# A fitted model's guesses for materials that may not exist (not simulated directly)

Q: What does ML-r2SCAN give for Ba16Ga21Si3Pd8Pt32 (space group P-43m)?
A: The universal anisotropy index is 0.22.

Task: estimate the ML-r2SCAN result for Ti$_{2}$Ni$_{3}$Sb$_{5}$Rh$_{10}$ (space group P4/nmm, no. 129).
Answer: universal anisotropy index 0.27

Task: estimate the ML-r2SCAN result for W$_{2}$IrCa intermetallic (space group P4/mmm, no. 123).
Answer: universal anisotropy index 1.4

Q: What does ML-r2SCAN give for scandium cobalt germanide (ScCoGe$_{3}$) (space group P2/m, no. 10)?
A: The universal anisotropy index is 0.4.

Q: What does ML-r2SCAN+rVV10 give for barium cadmium sulfide (Ba$_{2}$CdS$_{3}$) (space group P1, no. 1)?
A: The universal anisotropy index is 0.5.

Task: estimate the ML-r2SCAN result for SrZn$_{4}$Al$_{6}$ intermetallic (space group P-6m2, no. 187).
Answer: universal anisotropy index 0.28

Task: estimate the ML-r2SCAN result for KSiSeN (space group Pca21).
Answer: universal anisotropy index 1.6

Task: estimate the ML-r2SCAN+rVV10 result for C$_{20}$H$_{17}$Ga$_{3}$O$_{3}$ (space group P1, no. 1).
Answer: universal anisotropy index 3

Task: estimate the ML-r2SCAN result for Hf$_{6}$NbIn$_{2}$Fe$_{9}$ intermetallic (space group Fm-3m, no. 225).
Answer: universal anisotropy index 0.19

Q: What does ML-r2SCAN give for Cu2Ni3Bi (space group Pmm2)?
A: The universal anisotropy index is 1.5.

Q: What does ML-r2SCAN give for La$_{31}$Ti intermetallic (space group I4/mmm, no. 139)?
A: The universal anisotropy index is 1.2.

Task: estimate the ML-r2SCAN result for nisbite (NiSb$_{2}$).
Answer: universal anisotropy index 1.0

Task: estimate the ML-r2SCAN result for zinc silver fluoride (ZnAg$_{4}$F$_{12}$) (space group Im-3m, no. 229).
Answer: universal anisotropy index 2.3

Q: What does ML-r2SCAN give for La$_{3}$FeIn intermetallic (space group Pm-3m, no. 221)?
A: The universal anisotropy index is 0.18.

Q: What does ML-r2SCAN+rVV10 give for IrSiTe4 (space group C2/m)?
A: The universal anisotropy index is 3.

Q: What does ML-r2SCAN give for ZrSc$_{3}$Si$_{2}$C$_{2}$ (space group P3m1, no. 156)?
A: The universal anisotropy index is 0.07.